Predictions of a model fitted to DFT:

Calculations on GaAlVF6 in P312 with ML-r²SCAN+U yield an E(next same-spin CB) − E(lowest CB) of 0.72 eV.

Calculations on KAg3Zn4F12 in Im-3 with ML-r²SCAN with spin–orbit coupling yield a spin-splitting strength α in the conduction band of 0.0000 eV Å.

Calculations on ScNi2 in Fd-3m with ML-r²SCAN yield an elastic modulus c12 of 121 GPa.

With ML-r²SCAN, we obtain for TiNbO4 in P21/c an E-modulus of 260 GPa.

With ML-r²SCAN+rVV10, we obtain for Sr4TeAsSeS in P-42m a reflectivity for light of wavelength 650 nm of 11.7 %.

Calculations on MgCaOTe in Pnma with ML-r²SCAN+rVV10 and r²SCAN yield a position of the strongest infrared absorption band of 437 1/cm.

With ML-r²SCAN, we obtain for Sr3W2O9 in R-3c (at 300 K) a phonon frequency below which 90% of the heat is carried of 298 1/cm.

With ML-r²SCAN+U, we obtain for C19H11Br2NO in P-1 (calculated at 300 K) a c-axis phonon thermal conductivity kph of 1.55 W/(m·K).

With ML-r²SCAN, we obtain for RbNbP2O8 in C2/m an E-modulus of 58 GPa.

Calculations on Co2SrSb2 in I4/mmm with ML-r²SCAN yield a N(EF) with SOC of 0.433 per eV per atom.

Calculations on ZrPdSr2O6 in Fm-3m with ML-r²SCAN yield a m_pol (holes) of 6.4 m_0.

Calculations on Mn3Ti3GeSi2 in P-62m with ML-r²SCAN yield an elastic modulus c33 of 183 GPa.